Estimated by a model fitted to DFT

compound & space group & case & theory & result \\
\hline
zinc-blende CdTe & - & complex of N in place of one Te atom and the Cd vacancy & ML-estimated HSE06 & defect-pair binding energy for N_Te(-1) + v_Cd(-1) → N_Te–v_Cd(-2) -0.19 eV \\
HfO2 & Pca21 & Sn on Hf's site next to interstitial Cu & ML-HSE06 & binding energy (attraction positive) for Sn_Hf(-2) + Cu_i(-1) → Sn_Hf–Cu_i(-3) 0.48 eV \\
InGaZnO4 & P2/m & nearest-neighbour configuration of Na at a site normally held by In and Ta occupying one Ga site, an ordered alloy & estimated HSE06 & complex binding energy for total charge +2 0.29 eV \\
monoclinic ZrO2 & - & first-neighbour pair formed by an interstitial Cu atom and a single Ti atom replacing Zr & ML-HSE06 & reaction energy gain for Ti_Zr(0) + Cu_i(+1) → Ti_Zr–Cu_i(+1) 0.39 eV \\